Every entry in this file is a machine-learned estimate of what the listed functional would return, not a calculated or measured result. Some random noise has been added.

If ML-r2SCAN is used for the Fe(110)-on-fluorite-type SrF2(111) interface carrying 5.8e14 F atoms per square centimetre (remark: not checked against measurements), the resulting relaxed work of separation (cost per unit area of detaching the film, with the impurity on the more favourable face) is about 0.40 J/m2.
The value we adopt for the ML-r2SCAN+rVV10 relaxed interfacial work of separation of an interface holding Cr at 1/4 monolayer coverage between Nb(110) and wurtzite-type GaN(10-10) (remark: this method failed its lab check) is about 2.8 J/m².
Our ML-r2SCAN+rVV10 estimate of the work of separation for the AgMg(110)/MoB(112) (α-MoB structure) interface after the addition of 13.0 C atoms per square nanometre (remark: this method has passed no lab check, and failed one on pairs that react) is 1.8 J/m2.
For a film of Re(0001) on YVO4(100) (zircon structure) with 6.7 atoms of C per square nanometre at the interface (remark: this method failed a lab check: a work of adhesion's change between two substrates), the relaxed work of separation (impurity left on the energetically preferred surface) at the ML-r2SCAN+rVV10 level of theory is 0.75 J/m2.
Checked the ML-r2SCAN separation energy per unit area (after relaxation, impurity kept on the side that minimizes the energy) for the Fe(110)/Hf-ended SrHfO3(010) (orthorhombic perovskite structure) stack with 9.8e14 atoms/cm² of Cl between the layers (remark: not checked against measurements) and got 0.01 J/m2.
System: SiO2(101) (α-cristobalite structure) covered first with 9.8e14 Cl atoms per square centimetre and then with Cu(111) (remark: this method failed a lab check: a work of adhesion's change between two substrates); functional: ML-r2SCAN+rVV10; relaxed work of separation (cost per unit area of detaching the film, with the impurity on the more favourable face): 0.3 J/m².
Going by ML-r2SCAN+rVV10, the interfacial work of separation for LaScO3(010) (orthorhombic perovskite structure) covered first with N at an areal density of 7.1 nm^-2 and then with Ti(0001) (remark: this method failed a lab check: a work of adhesion's change between two substrates) should be about 2.4 J/m2.
The ML-r2SCAN+rVV10 result for the relaxed separation work of β-gallia-type Ga2O3(100) coated with Cu(111), with O at an areal density of 11.4 nm^-2 at the boundary (remark: this method failed a lab check: a work of adhesion's change between two substrates) is 0.9 J/m².
Q: What is the ML-r2SCAN impurity-modified work of separation for the Ag(111)/fluorite-type NiSi2(111) interface with F at a dose of 4.0e14 cm^-2 (remark: not checked against measurements)? A: 0.5 J/m².
Question: For an interface holding 9.2e14 atoms/cm² of F between Na(110) and C54-type TiSi2(001) (remark: this method has passed no lab check, and failed one on pairs that react), what is the work of adhesion (energy per area to part the interface into relaxed surfaces, leaving the impurity where the energy is lower) in ML-r2SCAN+rVV10? Answer: 0.7 J/m2.
The ML-r2SCAN+rVV10 functional places the relaxed separation work (lower of the values for leaving the impurity on the film or on the substrate) for a layer of Rh(111) on a substrate of O-ended PtCoO2(0001) (delafossite structure) with Cl at a dose of 4.2e14 cm^-2 sandwiched between them (remark: this method has passed no lab check, and failed one on pairs that react) at 0.6 J/m².
